Surrogate-model predictions

surrogate r2SCAN predicts that P on Al moving with a neighbouring V_Al [-3] in Al2O3 (space group R-3c) (corundum) has a migration enthalpy of 2.65 eV.
surrogate r2SCAN predicts that As migration by the vacancy mechanism in TiSi2 (space group Fddd) (C54, on Ti's site, paired with a vacancy of Ti) has a migration barrier of 3.77 eV.
surrogate r2SCAN gives N-site Te with an adjacent N vacancy in charge state -2 in AlN (space group P63mc) (wurtzite) an activation energy for migration of 5.05 eV.
ML-r2SCAN gives Ru migration by the interstitial mechanism in TiO2 (space group I41/amd) (anatase, charge 0) a rate-limiting migration barrier of 1.37 eV.